Rough figures, taken from calculations and perturbed at random

We ran approximate r2SCAN on Sb interstitial migration in Si (q=+1) (remark: In r2SCAN a form with the displaced host atom further from the guest, or the host further rearranged, lies up to 0.3 eV below the lowest compact form) and found that its migration barrier in all three dimensions is 0.94 eV.

When a defect pair of a Ge-for-Al substitution and a Cl-for-O substitution in alpha-Al<sub>2</sub>O<sub>3</sub> is calculated with approximate HSE06, the acceptor ionization energy (0/-) is 7.35 eV.

When Be on Si's site next to Ga on Si's site in 4H-SiC [P63mc] is calculated with approximate HSE06, the complex binding energy (energy released on pairing) for (Be<sub>Si</sub>–Ga<sub>Si</sub>)<sup>0</sup> from Be<sub>Si</sub><sup>0</sup> + Ga<sub>Si</sub><sup>0</sup> is -0.05 eV.

We ran approximate HSE06 on a defect pair of Li at an interstitial site and an Al-for-Hf substitution in monoclinic HfO<sub>2</sub> [P2<sub>1</sub>/c] and found that its (+/0) thermodynamic transition level above the valence band edge is 1.29 eV.

We ran approximate HSE06 on a defect pair of a S-for-O substitution and a N-for-O substitution in α-quartz SiO<sub>2</sub> [P3<sub>2</sub>21] (remark: the host may rearrange around N_O–S_O(+3); N_O–S_O(+3) may not be converged; S_O(+2) may not be converged; the host may rearrange around S_O(+2)) and found that its complex binding energy (energy released on pairing) for E<sub>F</sub> at the VBM is 1.68 eV.

We ran approximate HSE06 on a defect pair of a Ti-for-Si substitution and a Mg-for-Si substitution in β-Si<sub>3</sub>N<sub>4</sub> [P6<sub>3</sub>/m] (remark: some electrons of Mg_Si–Ti_Si(-3) may be the host's own) and found that its complex binding energy (energy released on pairing) for (Mg<sub>Si</sub>–Ti<sub>Si</sub>)<sup>3-</sup> from Mg<sub>Si</sub><sup>2-</sup> + Ti<sub>Si</sub><sup>-</sup> is -1.09 eV.